# Surrogate-model predictions for materials that may not exist

ML-r2SCAN and r2SCAN+rVV10 gives tetragonal BiCa₂Sr₂SbO (I4mm) a static dielectric constant of 17.9.
ML-r2SCANh predicts that tetragonal HfZrLa₂O₇ (P4₁) has a static dielectric constant of 25.1.
ML-HSE06 hybrid DFT predicts that tetragonal MoHfO₄ (I4₁/amd) has a static dielectric constant of 23.9.
ML-r2SCAN+U and HSE06 predicts that triclinic Hf₃O₅Cl (P1̄) has a static dielectric constant of 16.9.
ML-HSE06 hybrid DFT gives cubic Sn₇HfS₂O₁₄ (P2₁3) a static dielectric constant of 17.4.
ML-r2SCANh predicts that tetragonal GaCd₂AgSe₄ (I4̄2m) has a static dielectric constant of 9.8.
ML-HSE06+D3 gives triclinic Mo₁₂CrFe₇O₄₈ (P1) a static dielectric constant of 9.2.
ML-r2SCAN and r2SCAN+rVV10 predicts that Cs2CdGeTe4 (Cmce) has a static dielectric constant of 9.1.
ML-r2SCAN and r2SCAN+rVV10 gives rhombohedral LaLiTe₂ (R3̄m) a static dielectric constant of 20.7.
ML-r2SCAN+U and HSE06 gives orthorhombic VErO₃ a static dielectric constant of 17.2.
ML-r2SCAN and r2SCAN+rVV10 gives monoclinic Ga₃AsS₂O (Cm) a static dielectric constant of 10.4.
ML-HSEsol gives tetragonal Cu₃Ga₆TaTe₄Se₉ (I4̄2m) a static dielectric constant of 10.0.
ML-r2SCAN meta-GGA predicts that orthorhombic KMgGeO₃F (Cmm2) has a static dielectric constant of 6.9.
ML-r2SCAN meta-GGA predicts that monoclinic V₃Mg₈O₆F₁₉ (Pc) has a static dielectric constant of 6.9.
ML-r2SCAN meta-GGA gives triclinic Ag₄NiCu₃Te₂O₁₂ (P1̄) a static dielectric constant of 12.1.
ML-r2SCAN and r2SCAN+rVV10 predicts that rhombohedral BiDy₃K₄S₈ (R3̄m) has a static dielectric constant of 15.1.
ML-r2SCAN and r2SCAN+rVV10 gives rhombohedral NdCsSe₂ (R3̄m) a static dielectric constant of 12.3.
ML-r2SCAN meta-GGA gives monoclinic Ga₂Al₄Ba₇Se₁₅ (C2/c) a static dielectric constant of 14.1.
ML-r2SCAN and r2SCAN+rVV10 predicts that tetragonal RbSiGeBiS₅ (P4₁) has a static dielectric constant of 12.9.
ML-r2SCAN meta-GGA gives tetragonal AlAg₂BO₄ (P4₂/nnm) a static dielectric constant of 9.6.
ML-r2SCAN and r2SCAN+rVV10 gives Ca4PoS3 (P2/c) a static dielectric constant of 12.3.
ML-r2SCAN+U and HSE06 predicts that tetragonal WCu₃V₉Mg₁₂O₂₇ (P4/nbm) has a static dielectric constant of 12.4.
ML-PBE0 predicts that triclinic SrClF₅ (P1̄) has a static dielectric constant of 6.42.
ML-r2SCAN meta-GGA gives orthorhombic antiperovskite Ca₃PN a static dielectric constant of 24.7.
ML-HSE06 hybrid DFT predicts that orthorhombic GeO₅S (Pnma) has a static dielectric constant of 8.0.
ML-r2SCAN meta-GGA gives CaMgSnS4 (Imma) a static dielectric constant of 11.8.
ML-r2SCAN+U and HSE06 predicts that Ba2DyMoO6 (P21/c) has a static dielectric constant of 33.9.
ML-r2SCAN meta-GGA gives cubic Te₂SeO₆ (Ia3̄) a static dielectric constant of 42.5.
ML-r2SCAN meta-GGA gives monoclinic Ta₂Cd₄O₉ (P2₁/m) a static dielectric constant of 29.6.
ML-r2SCAN meta-GGA gives rhombohedral MgNi₃C₄O₁₂ (R3̄) a static dielectric constant of 7.2.
ML-r2SCAN meta-GGA predicts that rhombohedral Hg₃BaO₄ (R3̄m) has a static dielectric constant of 10.1.
ML-r2SCAN and r2SCAN+rVV10 gives monoclinic ordered GaSb₀.₇₅P₀.₂₅ (Cc) a static dielectric constant of 15.6.